non-crystalline Zr36As31Se33
functional: ML-r²SCAN+rVV10
remark: a learned potential made the glass
formation energy: -0.98 eV/atom